Machine-learning estimates, not calculations

compound & symmetry & system & method & remark & result \\
\hline
LaAlO3 & R-3c & As migration by the interstitial mechanism, rhombohedral, charge -1 & estimated r2SCAN & - & diffusion barrier 0.98 eV \\
bixbyite In2O3 & - & complex of germanium on the indium site and a Li_i interstitial & ML-HSE06 & - & binding energy with the Fermi level at the conduction band's bottom -0.17 eV \\
2H-WS2 & P63/mmc & Ti_W substitutional defect and S on the W sublattice on neighbouring sites & ML-estimated HSE06 & - & binding energy when E_F lies at mid-gap 0.3 eV \\
silicon & - & H on Si's site next to Pt on Si's site & estimated HSE06 & shallow levels aren't counted & transition level above valence band (-1/-2) 1.02 eV \\
Ge & Fd-3m & Mo migration by the interstitial mechanism, diamond-cubic, charge +3 & surrogate r2SCAN & - & activation energy for migration 1.35 eV \\
4H-SiC & P63mc & Sn_C substitutional defect next to Cl occupying one C site & estimated HSE06 & shallow levels aren't counted & thermodynamic charge transition level (+2/+1) from the valence band 2.11 eV \\
quartz (SiO2) & P3221 & nearest-neighbor pair of iodine substituting for oxygen and gallium substituting for silicon & ML-predicted HSE06 & - & binding energy associated with Ga_Si(-1) + I_O(0) → Ga_Si–I_O(-1) 0.88 eV \\
zinc-blende InP & - & vacant phosphorus site beside antimony substituting for indium & ML-HSE06 & shallow levels aren't counted & transition level above valence band (0/-1) 1.32 eV \\
SiGe, ordered as zinc blende (the real alloy is random) & - & Ba on Ge's site next to Mg on Si's site & ML-estimated HSE06 & - & complex binding energy for total charge +2 1.66 eV \\
monoclinic HfO2 & - & complex of substitutional Li on the Hf sublattice and Y at a Hf site & ML-predicted HSE06 & - & neutral complex dissociation energy 1.2 eV \\
fluorite CeO2 & - & Fe on Ce's site next to P on Ce's site & ML-estimated HSE06 & - & energy gain upon Fe_Ce(-2) + P_Ce(0) → Fe_Ce–P_Ce(-2) 0.78 eV \\
InGaZnO4 & P2/m & single Nb atom replacing Ga in the first coordination shell of a vacancy left by a missing Zn atom, an ordered alloy & ML-predicted HSE06 & - & binding energy, neutral complex from neutral partners 5.44 eV \\
BN & F-43m & Re replacing a B atom next to Sb substituting for B & ML-predicted HSE06 & - & binding energy (positive if they attract) (Re_B(+2) + Sb_B(+2) → Re_B–Sb_B(+4)) -2.31 eV \\
2H-AlN & - & Na_Al-Cr_i pair & estimated HSE06 & - & charge-conserving binding energy for Na_Al(-2) + Cr_i(+2) → Na_Al–Cr_i(0) 3.14 eV \\
cubic Sc2O3 & - & Sr at a site normally held by Sc and Mg on the Sc sublattice side by side & ML-estimated HSE06 & - & pair binding energy at total charge -2 -0.09 eV \\
MoS2 & - & Cu_int in the +2 charge state, bulk 2H & ML-r2SCAN & - & migration barrier 0.64 eV \\
monoclinic ZrO2 & - & complex of S on the O site and Ti at a Zr site & ML-estimated HSE06 & - & pair binding energy at total charge +4 1.25 eV \\
monoclinic Ga2O3 & - & K_i-Mn_i pair & ML-HSE06 & shallow levels aren't counted & ε(+2/+1) − E_V 3.23 eV \\
GeO2 & - & mobile interstitial B with charge +3, rutile & surrogate r2SCAN & - & migration barrier 1.04 eV \\
Hf0.5Zr0.5O2 in hafnia's polar orthorhombic form, with Hf and Zr in alternate (001) planes & - & S on O's site next to Ta on Zr's site & ML-HSE06 & - & binding energy of the neutral pair 0.38 eV \\
wurtzite ZnO & P63mc & lithium substituting for zinc beside cadmium on the zinc site & estimated HSE06 & - & neutral complex dissociation energy 0.8 eV \\
ZrSiO4 & I41/amd & complex of a phosphorus atom occupying a silicon site and tantalum on the silicon site & ML-predicted HSE06 & - & binding energy (positive if they attract) (Fermi level at mid-gap) -0.15 eV \\
BAs & F-43m & interstitially diffusing Cr carrying total charge +2, zinc-blende & estimated HSE06 & - & energy barrier for diffusion (excluding formation) 2.12 eV \\
α-Al2O3 & - & substitutional P on the Al site directly beside a single Li atom replacing Al & ML-estimated HSE06 & shallow levels aren't counted & depth of the +1/0 level below the CBM 7.33 eV \\